Estimated by a model fitted to DFT

We ran estimated HSE06 on N on O's site next to interstitial Cr in α-Al2O3 (R-3c) and found that its binding energy E_b for Fermi level in the middle of the gap (positive means attraction) is 1.59 eV.
We ran surrogate HSE06 on Au on Si's site next to Zn on Si's site in diamond cubic Si (Fd-3m) and found that its binding energy E_b for Au_Si (q = +1) + Zn_Si (q = 0) -> (Au_Si-Zn_Si) (q = +1) (positive means attraction) is 1.63 eV.
We ran ML-predicted HSE06 on the complex formed by a native O interstitial and Y on the Zr site in monoclinic ZrO2 and found that its binding energy E_b for Y_Zr (q = -1) + O_i (q = -2) -> (Y_Zr-O_i) (q = -3) (positive means attraction) is -0.06 eV.
When the complex formed by a N-site vacancy and Ta on the Ga site in GaN (gallium nitride) is calculated with ML-estimated HSE06, the binding energy E_b for neutral defects (positive means attraction) is 2.11 eV.
When the complex formed by Cu at an interstitial site and Co on the C site in 4H-SiC (#186) is calculated with surrogate HSE06, the binding energy E_b for Fermi level at the conduction band minimum (positive means attraction) is 0.49 eV.
When the complex formed by Si on the O site and Ag on the Hf site in monoclinic HfO2 is calculated with surrogate HSE06, the binding energy E_b for Ag_Hf (q = -3) + Si_O (q = -1) -> (Ag_Hf-Si_O) (q = -4) (positive means attraction) is 0.44 eV.
We ran surrogate HSE06 on the complex formed by a Mo-site vacancy and Mg on the Mo site in 2H-MoS2 and found that its binding energy E_b for Mg_Mo (q = 0) + V_Mo (q = 0) -> (Mg_Mo-V_Mo) (q = 0) (positive means attraction) is 2.06 eV.
We ran estimated HSE06 on the complex formed by Sr on the Si site and Ge on the Si site in alpha-quartz SiO2 and found that its binding energy E_b for neutral defects (positive means attraction) is 0.48 eV.